Task: estimate the ML-r²SCAN with HSE06 band edges result for the point defect V<sub>Cu</sub> in CuZnGaS<sub>3</sub> in Cm (remark: further charges may be stable).
Answer: ε(0/−) − E<sub>v</sub> 0.12 eV

Q: What does ML-DFT-HSE06 give for the point defect O<sub>i</sub> in RbLaPtO<sub>3</sub> in C2/m (remark: further charges may be stable)?
A: The ε(0/−) − E<sub>v</sub> is 1.05 eV.

Q: What does ML-r²SCAN with HSE06 band edges give for Ni on Al's site in AgHg2AlS4 in I-42m (remark: further charges may be stable)?
A: The ε(0/−) − E<sub>v</sub> is 0.95 eV.

Q: What does ML-DFT-HSE06 give for the point defect Cl<sub>S</sub> in PdGeS<sub>3</sub> in C2/m (remark: further charges may be stable)?
A: The ε(0/−) − E<sub>v</sub> is 1.93 eV.